Machine-learning estimates, not calculations

Q: What does ML-predicted r²SCAN+rVV10 give for hexagonal Pd2Si (10-10) deposited on SnSe (010) [Cmcm] (remark: this method failed a lab check: work of separation)?
A: The work of separation is 1.2 J/m².

Task: estimate the ML-predicted r²SCAN+rVV10 result for cubic RuAl (110) deposited on orthorhombic ScGe2 (021).
Answer: work of separation 3.24 J/m²

Q: What does ML-predicted r²SCAN+rVV10 give for P63/mmc Ti(0001) on P-3m1 La2O3(0001) (remark: this method failed a lab check: work of separation)?
A: The work of separation is 2.17 J/m².

Task: estimate the ML-predicted r²SCAN+rVV10 result for P6222 NbGe2(0001) on Fm-3m Au(100).
Answer: work of separation 2.55 J/m²